Surrogate-model predictions

anatase titanium dioxide in #141, Cu(i)-Ta(Ti) pair
functional: ML-estimated DFT-HSE06
pair binding energy (Ta(Ti)[+1] + Cu(i)[+1] ⇌ (Ta(Ti)-Cu(i))[+2], positive if bound): -0.08 eV